ML-r2SCAN with HSE06 band edges gives Al on Sr's site in Sr6ScGa(BO3)6 (R-3) (remark: further charges may be stable) a transition level above valence band (0/-1) of 5.30 eV.

ML-HSE06 hybrid DFT gives antisite Ti on the Y sublattice in Y2TiO5 (#62) (remark: further charges may be stable) a transition level above valence band (0/-1) of 5.15 eV.

ML-DD-RSH-CAM gives antisite Cu on the Mg sublattice in kesterite-type Cu2MgSnSe4 (remark: further charges may be stable) a transition level above valence band (0/-1) of 0.83 eV.

ML-HSE06 hybrid DFT predicts that a substitutional Pb impurity at the Bi site in Bi2Se3 (#166) (remark: further charges may be stable) has a transition level above valence band (0/-1) of 0.00 eV.

ML-r2SCAN with HSE06 band edges predicts that a substitutional W impurity at the Sb site in Na3InSb2 (#72) (remark: further charges may be stable) has a transition level above valence band (0/-1) of 0.64 eV.

ML-r2SCAN with HSE06 band edges predicts that a substitutional N impurity at the O site in BPO4 (#152) (remark: further charges may be stable) has a transition level above valence band (0/-1) of 3.46 eV.

ML-r2SCAN with HSE06 band edges predicts that a missing Na atom in NaInO2 (#166) (remark: further charges may be stable) has a transition level above valence band (0/-1) of 0.94 eV.

ML-DD-RSH-CAM predicts that O on P's site in BP (P63mc) (remark: further charges may be stable) has a transition level above valence band (0/-1) of 1.59 eV.

ML-r2SCAN with HSE06 band edges predicts that Na on Mn's site in MnS (Fm-3m) (remark: further charges may be stable) has a transition level above valence band (0/-1) of 0.18 eV.

ML-HSE06 hybrid DFT predicts that antisite vanadium on the O sublattice in HfVO4F (#85) (remark: further charges may be stable) has a transition level above valence band (0/-1) of 3.64 eV.

ML-r2SCAN with HSE06 band edges predicts that a missing Ga atom in GaN (#186) (remark: further charges may be stable) has a transition level above valence band (0/-1) of 1.46 eV.

ML-DD-RSH-CAM predicts that a substitutional Sn impurity at the Sc site in BaAcScZrO6 (#1) (remark: further charges may be stable) has a transition level above valence band (0/-1) of 5.49 eV.

ML-HSE06 hybrid DFT gives a missing Sb atom in Sb2Te3 (#166) (remark: further charges may be stable) a transition level above valence band (0/-1) of 0.00 eV.

ML-r2SCAN with HSE06 band edges predicts that Ni on As's site in CaAs2O6 (P-31m) (remark: further charges may be stable) has a transition level above valence band (0/-1) of 2.14 eV.

ML-r2SCAN with HSE06 band edges gives a H interstitial defect in K2Li4BiSb (#25) (remark: further charges may be stable) a transition level above valence band (0/-1) of 0.41 eV.

ML-HSE06 hybrid DFT gives a substitutional Zn impurity at the Sc site in Y3ScO6 (#36) (remark: further charges may be stable) a transition level above valence band (0/-1) of 0.85 eV.

ML-r2SCAN with HSE06 band edges predicts that a substitutional N impurity at the S site in orthorhombic LaS2 (remark: further charges may be stable) has a transition level above valence band (0/-1) of 1.08 eV.

ML-r2SCAN with HSE06 band edges gives O on N's site in RbC4N5 (P21/c) (remark: further charges may be stable) a transition level above valence band (0/-1) of 3.83 eV.

ML-r2SCAN+rVV10 with HSE06 band edges gives a substitutional Nb impurity at the Mo site in W2MoS6 (#187) (remark: further charges may be stable) a transition level above valence band (0/-1) of 0.09 eV.

ML-DD-RSH-CAM predicts that a substitutional Mg impurity at the In site in InAl2As3 (#9) (remark: further charges may be stable) has a transition level above valence band (0/-1) of 0.03 eV.

ML-HSE06 hybrid DFT predicts that a substitutional N impurity at the O site in CsK2Ho(PO4)2 (#164) (remark: further charges may be stable; 4f levels left out) has a transition level above valence band (0/-1) of 2.72 eV.

ML-r2SCAN+rVV10 with HSE06 band edges predicts that a substitutional Cr impurity at the Ti site in Ba2TiS4 (#11) (remark: further charges may be stable) has a transition level above valence band (0/-1) of 2.37 eV.

ML-r2SCAN with HSE06 band edges gives a substitutional Si impurity at the B site in Zn3BN3 (#194) (remark: further charges may be stable) a transition level above valence band (0/-1) of 0.94 eV.

ML-HSE06 hybrid DFT predicts that antisite S on the Tc sublattice in MgBeTcS4 (#141) (remark: further charges may be stable) has a transition level above valence band (0/-1) of 1.29 eV.